Surrogate-model predictions

{"formula": "ZrSiO4", "sg": "I41/amd", "case": "I migration by the interstitial mechanism, zircon-type, charge +1", "xc": "ML-r²SCAN", "migration barrier [eV]": 0.31}
{"formula": "zincblende GaAs", "sg": "#216", "case": "Mn–vacancy pair moving on the Ga sublattice, charge state +1", "xc": "ML-estimated r²SCAN", "migration barrier [eV]": 2.21}
{"formula": "wurtzite GaN", "sg": "#186", "case": "migration of the Si interstitial, charge state 0", "xc": "ML-estimated r²SCAN", "migration barrier [eV]": 1.23}
{"formula": "α-Al2O3", "sg": "#167", "case": "Hf substitutional on Al complexed with a Ni interstitial defect", "xc": "estimated HSE06", "remark": "shallow levels aren't counted", "E(0/+) - E_VBM [eV]": 6.36}
{"formula": "2H-WSe2", "sg": "#194", "case": "Re substitutional on W complexed with a Ta substitutional on W", "xc": "surrogate HSE06", "binding energy of the complex ((Re_{W}–Ta_{W}) (q = 0) formed from Re_{W} (q = +1) + Ta_{W} (q = -1), > 0 is attractive) [eV]": 0.37}
{"formula": "rhombohedral LaAlO3", "sg": "R-3c", "case": "Re on La's site next to Si on La's site", "xc": "ML-estimated HSE06", "remark": "shallow levels aren't counted", "E(3+/4+) - E_VBM [eV]": 1.63}
{"formula": "HfZrO4", "sg": "#7", "case": "Ca substitutional on Hf complexed with the Hf vacancy, ordered alloy structure", "xc": "ML-estimated HSE06", "binding energy of the complex ((Ca_{Hf}–V_{Hf}) (q = -6) formed from Ca_{Hf} (q = -2) + V_{Hf} (q = -4), > 0 is attractive) [eV]": -0.9}
{"formula": "monoclinic ZrO2", "sg": "P21/c", "case": "Mn on Zr's site next to interstitial Fe", "xc": "ML-estimated HSE06", "remark": "shallow levels aren't counted", "E_CBM - E(3-/2-) [eV]": 0.15}
{"formula": "m-HfO2", "case": "Na substitutional on Hf complexed with a Si substitutional on Hf", "xc": "ML-predicted HSE06", "binding energy of the complex ((Na_{Hf}–Si_{Hf}) (q = 0) formed from Na_{Hf} (q = 0) + Si_{Hf} (q = 0), > 0 is attractive) [eV]": 1.48}
{"formula": "anatase TiO2", "sg": "I41/amd", "case": "Al on Ti's site next to interstitial K", "xc": "surrogate HSE06", "remark": "shallow levels aren't counted", "E(0/+) - E_VBM [eV]": 0.69}
{"formula": "InGaZnO4", "sg": "#10", "case": "Cd substitutional on Ga complexed with a Ta substitutional on Ga, ordered alloy structure", "xc": "ML-predicted HSE06", "binding energy of the complex (neutral pair from neutral constituents, > 0 is attractive) [eV]": 3.24}
{"formula": "diamond (C)", "case": "Sb-vacancy complex", "xc": "ML-predicted HSE06", "binding energy of the complex (n-type limit, E_F = E_c, > 0 is attractive) [eV]": 11.6}
{"formula": "wurtzite ZnO", "sg": "#186", "case": "migration of the Ni interstitial, charge state +1", "xc": "surrogate HSE06", "migration barrier [eV]": 0.43}
{"formula": "rutile GeO2", "sg": "#136", "case": "S–vacancy pair moving on the O sublattice, charge state 0", "xc": "ML-estimated r²SCAN", "migration barrier [eV]": 3.68}
{"formula": "zinc-blende AlAs", "sg": "F-43m", "case": "P on Al's site next to Zr on Al's site", "xc": "ML-HSE06", "binding energy of the complex ((P_{Al}–Zr_{Al}) (q = +2) formed from P_{Al} (q = +1) + Zr_{Al} (q = +1), > 0 is attractive) [eV]": -0.1}
{"formula": "zinc-blende GaP", "sg": "F-43m", "case": "As on Ga's site next to S on P's site", "xc": "ML-estimated HSE06", "binding energy of the complex ((As_{Ga}–S_{P}) (q = +1) formed from As_{Ga} (q = 0) + S_{P} (q = +1), > 0 is attractive) [eV]": 0.73}
{"formula": "monoclinic Ga2O3", "case": "Ge substitutional on Ga complexed with a K substitutional on Ga", "xc": "ML-estimated HSE06", "binding energy of the complex ((Ge_{Ga}–K_{Ga}) (q = +1) formed from Ge_{Ga} (q = +1) + K_{Ga} (q = 0), > 0 is attractive) [eV]": 0.37}
{"formula": "cubic Y2O3", "case": "Sc substitutional on Y complexed with the Y vacancy", "xc": "ML-predicted HSE06", "binding energy of the complex ((Sc_{Y}–V_{Y}) (q = 0) formed from Sc_{Y} (q = 0) + V_{Y} (q = 0), > 0 is attractive) [eV]": 0.36}
{"formula": "hafnon (HfSiO4)", "case": "P substitutional on Si complexed with a W substitutional on Hf", "xc": "surrogate HSE06", "binding energy of the complex (neutral pair from neutral constituents, > 0 is attractive) [eV]": 1.65}
{"formula": "bixbyite In2O3", "sg": "#206", "case": "migration of the Mo interstitial, charge state +2", "xc": "ML-predicted r²SCAN", "migration barrier [eV]": 1.62}
{"formula": "h-BN", "case": "Ca substitutional on B complexed with a Cr interstitial defect", "xc": "ML-estimated HSE06", "remark": "shallow levels aren't counted", "E(0/+) - E_VBM [eV]": 3.26}
{"formula": "B1 MgO", "case": "C substitutional on O complexed with a Zn substitutional on Mg", "xc": "ML-predicted HSE06", "binding energy of the complex ((C_{O}–Zn_{Mg}) (q = +4) formed from C_{O} (q = +4) + Zn_{Mg} (q = 0), > 0 is attractive) [eV]": 1.18}
{"formula": "hexagonal La2O3", "sg": "P-3m1", "case": "Cd on La's site next to interstitial H", "xc": "ML-HSE06", "binding energy of the complex (neutral pair from neutral constituents, > 0 is attractive) [eV]": 4.81}
{"formula": "zinc-blende InP", "sg": "F-43m", "case": "Cl on P's site next to interstitial H", "xc": "ML-HSE06", "binding energy of the complex (E_F = E_v + E_g/2, > 0 is attractive) [eV]": 0.13}